ML-DD-RSH-CAM predicts that Mg on Tm's site in Tm2Ti4O11 (C2/c) (remark: further charges may be stable; 4f levels left out) has a (+/0) level relative to the valence band maximum of 1.56 eV. ML-r²SCAN with HSE06 band edges predicts that Ni on Be's site in Be2SPo (I-42d) (remark: further charges may be stable) has a (+/0) level relative to the valence band maximum of 0.18 eV.